Estimated by a model fitted to DFT

Task: estimate the ML-predicted r2SCAN result for Be(Hf) diffusing via V(Hf), q = -6 in HfO2 (monoclinic).
Answer: migration energy 2.09 eV

Task: estimate the ML-estimated HSE06 result for a complex of a N atom occupying a C site and Pt at a Si site in 4H-SiC (P63mc) (remark: shallow levels aren't counted).
Answer: 0/-1 level below the conduction band minimum 1.26 eV

Task: estimate the estimated HSE06 result for the nearest-neighbour configuration of a single Cl interstitial and Li at a site normally held by Al in corundum (Al2O3).
Answer: binding energy (positive if they attract) (Li_Al(-1) + Cl_i(+1) → Li_Al–Cl_i(0)) 2.07 eV

Q: What does ML-HSE06 give for the first-neighbour pair formed by an empty In lattice site and P occupying one In site in bixbyite In2O3?
A: The pair binding energy at total charge +1 is 1.93 eV.

Q: What does ML-predicted HSE06 give for a nearest-neighbor pair of Be on the Ga site and Ag in place of one Ga atom in wurtzite GaN (P63mc) (remark: shallow levels aren't counted)?
A: The ε(0/-1) referenced to the valence band edge is 0.73 eV.

Q: What does ML-estimated HSE06 give for the first-neighbour pair formed by the Al-on-Si substitution and Ga at a site normally held by Si in silicon (remark: shallow levels aren't counted)?
A: The ε(0/-1) referenced to the valence band edge is 0.41 eV.

Q: What does ML-estimated HSE06 give for a nearest-neighbor pair of interstitial Ga and Sr substituting for Ga in β-Ga2O3?
A: The fixed-charge binding energy for Sr_Ga(-1) + Ga_i(+1) → Sr_Ga–Ga_i(0) is 0.74 eV.

Task: estimate the estimated HSE06 result for Ca on Si's site next to Ga on Si's site in α-quartz SiO2.
Answer: binding energy of the -1 complex 1.05 eV

Q: What does ML-estimated HSE06 give for substitutional lanthanum on the molybdenum sublattice next to niobium on the molybdenum site in bulk 2H-MoS2?
A: The defect-pair binding energy for La_Mo(-1) + Nb_Mo(-1) → La_Mo–Nb_Mo(-2) is -0.47 eV.

Task: estimate the surrogate HSE06 result for tantalum in place of one zirconium atom paired with tungsten on the zirconium site in HfZrO4 (Pc) (an ordered alloy).
Answer: binding energy (positive if they attract) (Ta_Zr(-1) + W_Zr(-3) → Ta_Zr–W_Zr(-4)) 0.16 eV

Task: estimate the ML-HSE06 result for the first-neighbour pair formed by Mn on the C sublattice and the C monovacancy in C (Fd-3m).
Answer: binding energy (positive if they attract) (Mn_C(-1) + v_C(-1) → Mn_C–v_C(-2)) 9.27 eV